# Neural-network predictions for known or invented materials

Ti$_{2}$NiAl$_{3}$ in R-3m, no. 166 by ML-r²SCAN => predicted band gap E$_{g}$ 0.0 eV
Ca$_{6}$Ge$_{3}$Se$_{8}$S$_{4}$ in I-4, no. 82 by ML-r²SCAN => high-frequency dielectric constant ε$_{∞}$ (r2SCAN) 6.0
ScAs(100) contact on ScVO$_{4}$(110) by ML-r2SCAN+rVV10 with HSE06 band edges (remark: this method failed a lab check) => φ$_{Bn}$ 0.3 eV
amorphous SiO$_{2}$/HfO$_{2}$ interface modified by an oxide layer of 50 at.% C and 50 at.% Gd on a cation basis by ML-r²SCAN (remark: a learned potential made the glass; this method failed a lab check; the HfO2 is largely crystalline) => change in threshold voltage -0.48 V
CdZn$_{4}$Se$_{5}$ in I-4, no. 82 by ML-r2SCAN+rVV10 => electron effective mass m* 0.13 m₀
Li$_{2}$MgSiS$_{4}$ in Pmn2$_{1}$, no. 31, (120)-oriented surface, from the bulk band edges by ML-HSE => IP 6.7 eV
Pa$_{6}$TlAgO$_{16}$ in P1, no. 1 by ML-r²SCAN => predicted band gap E$_{g}$ 2.0 eV
Ca$_{8}$Zn$_{4}$Si$_{3}$Sn$_{3}$O$_{24}$ in P-1, no. 2 by ML-r2SCAN+rVV10 => rigidity modulus 56 GPa
Rb$_{5}$SbO$_{4}$F$_{2}$ in Amm2, no. 38, (111)-oriented surface, from the bulk band edges by ML-HSE => IP 4.5 eV
Cs4OsO6 in Pm by ML-r²SCAN => predicted band gap E$_{g}$ 1.7 eV
MnCuP$_{3}$Se in P2$_{1}$2$_{1}$2$_{1}$, no. 19 by ML-r²SCAN => predicted band gap E$_{g}$ 0.6 eV
CdBeTe$_{2}$ in Pmc2$_{1}$, no. 26, 300 K by ML-r2SCAN+rVV10 => lattice thermal conductivity without isotope scattering 7 W/(m K)